Machine-learning estimates, not calculations

ferroelectric orthorhombic HfO2, lutetium–tantalum complex (Lu_{Hf}–Ta_{Hf}); estimated HSE (remark: shallow levels aren't counted); donor level (1+/0) below E_c 5.66 eV
bixbyite In2O3 in Ia-3, no. 206, tin–copper complex (Sn_{In}–Cu_{i}); ML-HSE (remark: shallow levels aren't counted); triple donor level (3+/2+) above E_v 1.03 eV